Rough figures, taken from calculations and perturbed at random

crystal  symmetry  system  functional  remark  result
BN  F-43m  Ar_int [0], zinc-blende  approximate r2SCAN  -  energy barrier for diffusion (excluding formation) (in all three dimensions) 1.19 eV
BAs  F-43m  diffusing Be interstitials [+2], zinc-blende  approximate r2SCAN  -  hopping barrier for long-range diffusion (in all three dimensions) 1.55 eV
Y2O3  Ia-3  Mg migration by the interstitial mechanism, bixbyite, charge +2  approximate r2SCAN  -  migration energy (in all three dimensions) 1.24 eV
SiC  F-43m  Ga(i) in the +3 charge state, 3C  approximate r2SCAN  -  rate-limiting migration barrier (in all three dimensions) 1.99 eV
C54 TiSi2  -  interstitial B  approximate r2SCAN  -  hopping barrier for long-range diffusion (along [1 1 0]) 2.04 eV
LaAlO3  R-3c  migration of interstitial tungsten, rhombohedral, charge +2, unpaired electrons: 2  approximate r2SCAN  If the spin changes on the way, to 0 unpaired electrons, the barrier in r2SCAN could be as low as 1.05 eV, or lower if opposite spins part; If the spin changes on the way, to 0 unpaired electrons, the barrier in HSE06 could be as low as 1.02 eV, or lower if opposite spins part  migration barrier (along [1 2 -1]) 1.68 eV
HfO2  -  interstitial Mn atoms, q = +3, polar orthorhombic, unpaired electrons: 4  approximate HSE06  r2SCAN's barrier changed by +0.44 eV from the smaller supercell to the larger, so it may not be converged in the cell's size  migration enthalpy (along [0 0 1]) 2.28 eV
In2O3  Ia-3  Ge_int [+2], bixbyite  approximate r2SCAN  -  rate-limiting migration barrier (in all three dimensions) 1.31 eV
α-Al2O3  -  interstitial Si atoms in the 0 charge state  approximate r2SCAN  -  rate-limiting migration barrier (within the (0 0 1) plane) 2.23 eV
Si2N2O  Cmc21  Au migration by the interstitial mechanism, orthorhombic, charge -1  approximate HSE06  -  migration enthalpy (along [0 0 1]) 0.15 eV
rock-salt MgO  -  Zr atom at an interstitial site, q = +4  approximate r2SCAN  1 of the search's elastic bands or relaxations gave no result, which could hide a lower path; r2SCAN's barrier changed by -0.43 eV from the smaller supercell to the larger, so it may not be converged in the cell's size  migration enthalpy (in all three dimensions) 3.62 eV
CaF2  Fm-3m  interstitial Li atoms, q = +1, fluorite-type  approximate r2SCAN  -  activation energy for migration (in all three dimensions) 0.92 eV
ZnS  -  Cu_Zn + V_Zn complex with charge -3, zinc-blende  approximate r2SCAN  The guest and the vacancy have formal charges of one sign, so they may repel, and be kept together only by the definition  migration energy (in all three dimensions) 1.5 eV
AlN  P63mc  migration of interstitial sulfur, wurtzite, charge 0  approximate r2SCAN  -  long-range migration barrier (in all three dimensions) 1.46 eV